Predictions of a model fitted to DFT for known or invented materials (not first-principles results):

single-layer MoSSe (S side down) supported on HfN(100) | ML-r2SCAN+rVV10 with HSE06 band edges (remark: this method failed a lab check) | barrier height Φ_Bn 0.4 eV
single-layer ZrS2 supported on Ta2Se | ML-r2SCAN+rVV10 with HSE06 band edges (remark: this method failed a lab check) | barrier height Φ_Bn 0.3 eV
single-layer PdS2 supported on TaC(100) | ML-r2SCAN+rVV10 with HSE06 band edges (remark: this method failed a lab check) | barrier height Φ_Bn 0.6 eV
single-layer SnS2 supported on NbSe2 | ML-r2SCAN+rVV10 with HSE06 band edges (remark: this method failed a lab check) | barrier height Φ_Bn 0.8 eV
single-layer SnSe supported on Pt3Sn(111) | ML-r2SCAN+rVV10 with HSE06 band edges (remark: this method failed a lab check) | barrier height Φ_Bn 0.9 eV
single-layer BiOI supported on Cu3Au(111) | ML-r2SCAN+rVV10 with HSE06 band edges (remark: this method failed a lab check) | barrier height Φ_Bn -0.5 eV
single-layer antimonene supported on Os(0001) | ML-r2SCAN+rVV10 with HSE06 band edges (remark: this method failed a lab check) | barrier height Φ_Bn 0.9 eV
single-layer TiS3 supported on IrO2(110) | ML-r2SCAN+rVV10 with HSE06 band edges (remark: this method failed a lab check) | barrier height Φ_Bn 0.1 eV
monolayer GeSe on Co(0001) | ML-r2SCAN+rVV10 with HSE06 band edges (remark: this method failed a lab check) | barrier height Φ_Bn 1.0 eV
single-layer GaSe supported on 1T-TaS2 | ML-r2SCAN+rVV10 with HSE06 band edges (remark: this method failed a lab check) | barrier height Φ_Bn 1.8 eV
single-layer MoSSe (S side down) supported on Cu3Au(111) | ML-r2SCAN+rVV10 with HSE06 band edges (remark: this method failed a lab check) | barrier height Φ_Bn 0.4 eV
single-layer phosphorene supported on Pd(110) | ML-r2SCAN+rVV10 with HSE06 band edges (remark: this method failed a lab check) | barrier height Φ_Bn 0.6 eV
monolayer SnO on Au(111) | ML-r2SCAN+rVV10 with HSE06 band edges (remark: this method failed a lab check) | barrier height Φ_Bn 1.5 eV
single-layer SnS2 supported on Ni(100) | ML-r2SCAN+rVV10 with HSE06 band edges (remark: this method failed a lab check) | barrier height Φ_Bn 0.7 eV
single-layer α-In2Se3 (tetrahedral In down) supported on Zn(0001) | ML-r2SCAN+rVV10 with HSE06 band edges (remark: this method failed a lab check) | barrier height Φ_Bn 0.2 eV
single-layer ZrSe3 supported on Ag(100) | ML-r2SCAN+rVV10 with HSE06 band edges (remark: this method failed a lab check) | barrier height Φ_Bn 0.3 eV
single-layer SnS2 supported on Ni(111) | ML-r2SCAN+rVV10 with HSE06 band edges (remark: this method failed a lab check) | barrier height Φ_Bn 0.3 eV
monolayer GeS on PdTe2 | ML-r2SCAN+rVV10 with HSE06 band edges (remark: this method failed a lab check) | barrier height Φ_Bn 1.4 eV
single-layer ZrSe2 supported on VTe2 | ML-r2SCAN+rVV10 with HSE06 band edges (remark: this method failed a lab check) | barrier height Φ_Bn 0.2 eV
single-layer WSi2N4 supported on Cu3Au(111) | ML-r2SCAN+rVV10 with HSE06 band edges (remark: this method failed a lab check) | barrier height Φ_Bn 1.4 eV
single-layer MoSSe (S side down) supported on Pb(110) | ML-r2SCAN+rVV10 with HSE06 band edges (remark: this method failed a lab check) | barrier height Φ_Bn 0.2 eV
single-layer h-BN supported on CoSi2(111) | ML-r2SCAN+rVV10 with HSE06 band edges (remark: this method failed a lab check) | barrier height Φ_Bn 3.8 eV
single-layer h-BN supported on PtTe | ML-r2SCAN+rVV10 with HSE06 band edges (remark: this method failed a lab check) | barrier height Φ_Bn 3.6 eV
single-layer WSSe (S side down) supported on Cu(110) | ML-r2SCAN+rVV10 with HSE06 band edges (remark: this method failed a lab check) | barrier height Φ_Bn 0.4 eV